Learned estimates of DFT results for materials that may not exist (not simulated directly).

[ML-DFT-r2SCAN] AlZn4Ag7Ir2Au14 (Pmmm): mean sound speed = 1.6 km/s